Estimated by a model fitted to DFT

## Cmcm TaB(111) on C2/m Y2Si2O7(010)
ML-predicted r2SCAN+rVV10 results
remark: this method failed a lab check: work of separation
work of separation: 1.67 J m-2